Machine-learning estimates, not calculations

| compound | case | functional | E<sub>b</sub> ((B<sub>Hf</sub>–Si<sub>Hf</sub>)<sup>-4</sup> formed from B<sub>Hf</sub><sup>-2</sup> + Si<sub>Hf</sub><sup>-2</sup>, positive means attraction) [eV] |
|---|---|---|---|
| baddeleyite-type hafnium dioxide | Si<sub>Hf</sub>–B<sub>Hf</sub> complex | ML-HSE06 hybrid DFT | 0.15 |